- a-ZrO2 covered by crystalline CoPd: ML-r2SCAN (remark: a learned potential made the glass; this method failed a lab check) eWF 4.72 eV
- VN on amorphous SiO2: ML-r2SCAN (remark: a learned potential made the glass; this method failed a lab check) eWF 3.90 eV
- a-SiO2 covered by RhPd: ML-r2SCAN (remark: a learned potential made the glass; this method failed a lab check) eWF 4.70 eV
- a-HfO2 covered by Zr3Sn: ML-r2SCAN (remark: a learned potential made the glass; this method failed a lab check) eWF 3.52 eV